ML estimates for known or invented materials

- Pd3Sn(110) on CdTe(110): ML-r2SCAN+rVV10 (remark: this method failed a lab check) W_sep 1.7 J/m^2
- TiSe2(0001) on RuSi(100), lattice match 2: ML-r2SCAN+rVV10 (remark: this method failed a lab check) W_sep 1.1 J/m^2